At the ML-r²SCAN level, Ga3Mg8Rh42Y8 in Amm2, no. 38 shows an ε″(633 nm) of 23.7.
According to ML-r²SCAN, Au3Ba3Ca9Ge2Pd9 in P1, no. 1 has an ε″(633 nm) of 11.9.
According to ML-r²SCAN, Cu8Ga12Pd3Y17Zr2 in P4/mmm, no. 123 has an ε″(633 nm) of 19.5.
According to ML-r²SCAN, Au3Fe2TaTi3Zr3 in C2, no. 5 has an ε″(633 nm) of 23.3.
According to ML-r²SCAN, BP2 in I4/mcm, no. 140 has an ε″(633 nm) of 5.5.
According to ML-r²SCAN, Au5InPt3 in Imma, no. 74 has an ε″(633 nm) of 16.6.
According to ML-r²SCAN, CaSc6Ti5 in Cmmm, no. 65 has an ε″(633 nm) of 16.7.
According to ML-r²SCAN, Al2Au3Rh2 in C2/m, no. 12 has an ε″(633 nm) of 17.0.
According to ML-r²SCAN, AlMgMn in Imma, no. 74 has an ε″(633 nm) of 22.4.
According to ML-r²SCAN, Ba2ZrIrO6 in I4/mmm has an ε″(633 nm) of 0.4.
At the ML-r²SCAN level, Al3Ni12Pd in P4/mmm, no. 123 shows an ε″(633 nm) of 23.0.
According to ML-r²SCAN, Hf2Mn2Al2PtRh in Imm2 has an ε″(633 nm) of 19.7.
At the ML-r²SCAN level, Sc3SnS4 in P2/c shows an ε″(633 nm) of 6.9.
According to ML-r²SCAN, Ho2Fe6Co9B11 in P4/nmm has an ε″(633 nm) of 22.3.
At the ML-r²SCAN level, AgBCaNi3 in P6/mmm, no. 191 shows an ε″(633 nm) of 18.2.
According to ML-r²SCAN, MoV in P6/mmm, no. 191 has an ε″(633 nm) of 31.4.
At the ML-r2SCAN+rVV10 level, Cu3STe2 in P-3m1, no. 164 shows an ε″(633 nm) of 5.8.
According to ML-r²SCAN, AlSSm in P4/nmm, no. 129 has an ε″(633 nm) of 10.1.
According to ML-r²SCAN, AuGaZrO4 in P4/nmm has an ε″(633 nm) of 1.4.
According to ML-r²SCAN, CuFe2V in P4/nmm, no. 129 has an ε″(633 nm) of 27.8.
According to ML-r²SCAN, Sn13Ti5 in Immm, no. 71 has an ε″(633 nm) of 29.5.
According to ML-r²SCAN, Au12Ga5Mg5Si8 in C2/m, no. 12 has an ε″(633 nm) of 19.5.
According to ML-r²SCAN, Hf2InW in P4/mmm, no. 123 has an ε″(633 nm) of 18.3.
According to ML-r²SCAN, LaPd6Si4 in P-6m2, no. 187 has an ε″(633 nm) of 14.0.
At the ML-r²SCAN level, Sc3Mg13 in Amm2 shows an ε″(633 nm) of 16.1.
According to ML-r²SCAN, CoNiV in Imma has an ε″(633 nm) of 38.3.
According to ML-r²SCAN, MgTaZn6 in Fm-3m, no. 225 has an ε″(633 nm) of 21.8.
According to ML-r²SCAN, Ca3GaZn3 in C2/m, no. 12 has an ε″(633 nm) of 12.7.
According to ML-r²SCAN, Ir3Ru4Sn5Y5 in P4/mmm, no. 123 has an ε″(633 nm) of 17.7.
At the ML-r²SCAN level, AuCa2Ga3Ti4 in P-4m2, no. 115 shows an ε″(633 nm) of 20.3.
According to ML-r²SCAN, Ir5La3Zn6 in Immm, no. 71 has an ε″(633 nm) of 25.3.
According to ML-r²SCAN, Au5CaY3Zn6 in C2, no. 5 has an ε″(633 nm) of 14.9.